Surrogate-model predictions (not simulated directly):

| formula | symmetry | system | method | remark | result |
|---|---|---|---|---|---|
| Al13Sc4Si4 | F-43m, No. 216 | - | ML-r2SCAN meta-GGA | - | predicted bandgap 0.0 eV |
| bilayer Zr5P2Te4 | - | - | ML-r2SCAN+rVV10 | this method failed a lab check | work of adhesion 0.38 J/m2 |
| C10H23NO4 | P-1, No. 2 | N-on-H antisite | ML-r2SCAN with HSE06 band edges | further charges may be stable | transition level ε(0/-1) measured from the VBM 5.6 eV |
| LaTe3Y2 | Immm, No. 71 | - | ML-r2SCAN+rVV10 | - | Drude plasma energy ħΩ_p 5.0 eV |
| (102) Mg12Ni5O21Ti2 surface | C2, No. 5 | - | ML-r2SCAN meta-GGA | - | valence band maximum below the vacuum level 4.5 eV |
| TiPbBi | Fddd | - | ML-r2SCAN meta-GGA | - | ΔHf -0.1 eV atom⁻¹ |
| Sc6Ge2P3Te | C2/m | - | ML-r2SCAN meta-GGA | - | Drude plasma energy ħΩ_p 2.9 eV |
| Fe–Co–Al–Mo glass (71 at.% Fe, 16 at.% Co, 10 at.% Al and 3 at.% Mo) | - | - | ML-r2SCAN meta-GGA | a learned potential made the glass | ρ 7.5 g/cm3 |
| PbHf0.25Ge0.75O3/CaSnO3 on GdScO3(001) | - | - | an ML model of a dielectric-dependent hybrid+SOC | this method failed a lab check | CBO (second layer relative to the first layer) 0.4 eV |
| NiO4Y | P-1, No. 2 | - | ML-r2SCAN+U | - | ΔHf -2.0 eV atom⁻¹ |
| Si0.45Sr0.23Al0.18Ti0.14Ox glass | - | - | ML-r2SCAN+rVV10 | a learned potential made the glass | ρ 3.2 g/cm3 |
| a-SiO2/a-HfO2 interface with Ge–Ba oxide interlayer (cation ratio 75:25) | - | - | ML-r2SCAN meta-GGA | a learned potential made the glass; this method failed a lab check; the HfO2 is largely crystalline | Vt shift -0.52 V |